Surrogate-model predictions

estimated r²SCAN+rVV10 predicts that the Cu(001)/CoO-terminated PtCoO2(01−11) interface (remark: this method has passed no lab check, and failed one on pairs that react) has a work of separation of 2.31 J/m².
estimated r²SCAN+rVV10 predicts that P6_3/mmc Pt2Si3(10-10) deposited on P6_3/mmc MnSb(10-10) has a work of separation of 1.55 J/m².